Machine-learning estimates, not calculations

| Compound | Space group | System | Functional | Result |
|---|---|---|---|---|
| monoclinic HfO2 | - | Ba on Hf's site next to Sr on Hf's site | estimated HSE06 | neutral-state association energy 1.71 eV |
| wurtzite GaN | - | O on N's site next to interstitial Li | ML-predicted HSE06 | energy lowering upon pairing, O_N(+1) + Li_i(+1) + 2 e⁻ → O_N–Li_i(0) -0.33 eV |
| zincite (ZnO) | - | Se_O substitutional defect and C at an interstitial site side by side | ML-estimated HSE06 | binding energy at E_F = the conduction band's bottom 0.05 eV |
| diamond cubic Si | - | Hf substituting for Si and substitutional O on the Si site on neighbouring sites | ML-estimated HSE06 | charge-conserving binding energy for Hf_Si(0) + O_Si(+2) → Hf_Si–O_Si(+2) 1.28 eV |
| 3C-SiC | - | single Ti atom replacing Si directly beside an interstitial Li atom | ML-estimated HSE06 | binding energy associated with Ti_Si(0) + Li_i(+1) → Ti_Si–Li_i(+1) 0.27 eV |
| α-quartz SiO2 | - | one N atom in an interstitial position with a single F interstitial as its nearest neighbour | estimated HSE06 | binding energy (positive if they attract) (between neutral defects) 3.17 eV |
| α-Al2O3 | - | Cl_O substitution paired with interstitial chromium | ML-estimated HSE06 | fixed-charge binding energy for Cl_O(-1) + Cr_i(0) → Cl_O–Cr_i(-1) 1.4 eV |
| HfZrO4 | Pc | Ba substituting for Zr directly beside Se occupying one O site, an ordered alloy | estimated HSE06 | binding energy (positive if they attract) (between neutral defects) 2.15 eV |
| baddeleyite (ZrO2) | - | complex of a Nb_Zr substitution and a Nb_Zr substitution | estimated HSE06 | binding energy evaluated at mid-gap -0.08 eV |
| crystalline InGaZnO4, with Ga and Zn ordered in rows | - | single Zn atom replacing Ga immediately neighbouring a single La atom replacing In | ML-predicted HSE06 | binding energy of the complex formed via La_In(0) + Zn_Ga(-1) → La_In–Zn_Ga(-1) 0.03 eV |
| hafnon, HfSiO4 | - | C on O's site next to Si on Hf's site | ML-HSE06 | binding energy (positive if they attract) (Fermi level at mid-gap) 1.88 eV |
| BN | F-43m | nearest-neighbour pair of a single Hf atom replacing B and Al occupying one B site | ML-HSE06 | reaction energy gain for Al_B(0) + Hf_B(+1) → Al_B–Hf_B(+1) -0.08 eV |
| zinc-blende GaAs | F-43m | nearest-neighbor pair of a Ni_i interstitial and tin replacing a gallium atom | ML-HSE06 | binding energy (positive if they attract) (Sn_Ga(+1) + Ni_i(0) → Sn_Ga–Ni_i(+1)) 0.04 eV |